Machine-learning estimates, not calculations

At the ML-r2SCAN+rVV10 level, Zr₃Te(101) [I4̄] grown on Sr₂In₂O₅(100) [Ima2] (remark: this method failed a lab check: work of separation) shows a separation work of 4.7 J/m2.

According to ML-r2SCAN+rVV10, rubidium selenide (111) [Fm3̄m] grown on aluminum fluoride (0001) [R3̄c] has a separation work of 0.8 J/m2.

At the ML-r2SCAN+rVV10 level, Cmcm TaB(001) on Pnnm PtGe2(010) shows a separation work of 3.1 J/m2.

According to ML-r2SCAN+rVV10, HfRu(110) [Pm3̄m] grown on thorium dioxide (110) [Fm3̄m] (remark: this method failed a lab check: work of separation) has a separation work of 1.6 J/m2.